## C5H12ClNO2 in P2_1, neutral vacancy on the O sublattice (V_O), O-rich
ML-r2SCAN+rVV10 results
formation energy: 3.0 eV

## Ge/ZnSe1−xTex (x = 0.4375) heterojunction on a (001) Si substrate
ML-HSE06+SOC results
remark: this method failed a lab check
electron barrier from the first layer into the second: 0.2 eV

## Au6GaBi in P4/mmm
ML-DFT-r2SCAN results
bulk modulus: 109 GPa

## TiPd2Ru3Rh18 in P-3m1
ML-DFT-r2SCAN results
estimated band gap: 0.0 eV

## In0.25Al0.75P/GaAs0.125P0.875 on GaAs(001)
ML-HSE06+SOC results
remark: this method failed a lab check
hole barrier from the first layer into the second: -0.6 eV

## BaTiWO6 in P-31c, Ba vacancy migration, ion charge: 2, path: the easiest
ML-r2SCAN on a learned potential's paths results
migration barrier: 1.9 eV

## InAs/InxGa1−xP (x = 0.875) heterojunction on a (001) AlSb substrate
ML-HSE06+SOC results
remark: this method failed a lab check
hole barrier from the first layer into the second: 0.1 eV

## Cd2GeCl6 in P-31m
ML-r2SCAN+rVV10 results
hole mass: 1.5 m_e